Estimates, from a fitted model

compound | ML-estimated modulus of rigidity [GPa]
EuCo1.664Pt0.0412Ni0.1648As2 | 41.4
Cs2Sr3Mn2P6S21 | 13.5
Zn2.43Co0.282Mn0.188Ca0.12Al1.98Pb3O12 | 57
Zr2.39Ni2Sn0.61 | 54
DyFe6P6 | 118
NdGa0.97Ni0.03O3 | 88
EuCuPO | 44.7
TiVN | 131
Ce0.93La0.07O1.975 | 80
COZr2 | 124
Tb3Zr4B2 | 37.8
Mg3Ti2 | 34.1
Al2.37Si0.63Rh2 | 93
CrRuNi | 115
SrMgO2 | 72
ZnB2Pd2 | 68